Surrogate-model predictions

Compound  Space group  Case  Functional  Result
4H-SiC  P6$_{3}$mc  Cl–Pt defect pair (Cl$_\text{C}$–Pt$_\text{C}$)  ML-predicted HSE  pairing energy for Cl$_\text{C}$ (q = +1) + Pt$_\text{C}$ (q = 0) -> (Cl$_\text{C}$–Pt$_\text{C}$) (q = +1) (positive means attraction) 1.69 eV
diamond (C)  -  Ag–Be defect pair (Ag$_\text{C}$–Be$_\text{i}$)  estimated HSE  pairing energy for neutral pair from neutral constituents (positive means attraction) 4.9 eV
ordered Hf$_{0.5}$Zr$_{0.5}$O$_{2}$  Pc  C–Lu defect pair (C$_\text{O}$–Lu$_\text{Zr}$), an ordered alloy  surrogate HSE  pairing energy for C$_\text{O}$ (q = +2) + Lu$_\text{Zr}$ (q = -1) -> (C$_\text{O}$–Lu$_\text{Zr}$) (q = +1) (positive means attraction) 0.54 eV
HfO$_{2}$  Pca2$_{1}$  N–Sc defect pair (N$_\text{O}$–Sc$_\text{Hf}$)  estimated HSE  pairing energy for N$_\text{O}$ (q = +4) + Sc$_\text{Hf}$ (q = -1) -> (N$_\text{O}$–Sc$_\text{Hf}$) (q = +3) (positive means attraction) 1.38 eV
cubic Sc$_{2}$O$_{3}$  Ia$\bar{3}$  Zn–Zr defect pair (Zn$_\text{Sc}$–Zr$_\text{Sc}$)  surrogate HSE  pairing energy for Zn$_\text{Sc}$ (q = -1) + Zr$_\text{Sc}$ (q = +1) -> (Zn$_\text{Sc}$–Zr$_\text{Sc}$) (q = 0) (positive means attraction) 0.44 eV
wurtzite GaN  -  C–Sr defect pair (C$_\text{Ga}$–Sr$_\text{Ga}$)  estimated HSE  pairing energy for C$_\text{Ga}$ (q = +1) + Sr$_\text{Ga}$ (q = +1) -> (C$_\text{Ga}$–Sr$_\text{Ga}$) (q = +2) (positive means attraction) 1.38 eV
diamond cubic Si  -  S–Cr defect pair (S$_\text{Si}$–Cr$_\text{i}$)  estimated HSE  pairing energy for E$_{F}$ at the VBM (positive means attraction) -0.11 eV
alpha-quartz SiO$_{2}$  -  Al–K defect pair (Al$_\text{Si}$–K$_\text{Si}$)  estimated HSE  pairing energy for Al$_\text{Si}$ (q = -1) + K$_\text{Si}$ (q = -2) -> (Al$_\text{Si}$–K$_\text{Si}$) (q = -3) (positive means attraction) -0.78 eV
alpha-Al$_{2}$O$_{3}$  -  Ca–S defect pair (Ca$_\text{Al}$–S$_\text{O}$)  ML-HSE  pairing energy for Ca$_\text{Al}$ (q = -1) + S$_\text{O}$ (q = +2) -> (Ca$_\text{Al}$–S$_\text{O}$) (q = +1) (positive means attraction) 1.78 eV
wurtzite AlN  P63mc  Ga on Al's site next to interstitial C  ML-HSE  pairing energy for Ga$_\text{Al}$ (q = 0) + C$_\text{i}$ (q = -1) -> (Ga$_\text{Al}$–C$_\text{i}$) (q = -1) (positive means attraction) 0.15 eV
hafnon (HfSiO$_{4}$)  -  Cu–P defect pair (Cu$_\text{Si}$–P$_\text{O}$)  ML-estimated HSE  pairing energy for Cu$_\text{Si}$ (q = -1) + P$_\text{O}$ (q = +3) -> (Cu$_\text{Si}$–P$_\text{O}$) (q = +2) (positive means attraction) 5.55 eV
β-Ga$_{2}$O$_{3}$  C2/m  W–vacancy defect pair (W$_\text{Ga}$–V$_\text{Ga}$)  ML-estimated HSE  pairing energy for W$_\text{Ga}$ (q = +3) + V$_\text{Ga}$ (q = -1) -> (W$_\text{Ga}$–V$_\text{Ga}$) (q = +2) (positive means attraction) 2 eV